non-crystalline Al4Ge59P37 by ML-r2SCAN+rVV10 (remark: a learned potential made the glass) => E 78 GPa
Zr5Ba (C2/m), (100) surface by ML-r2SCAN => electron work function 2.4 eV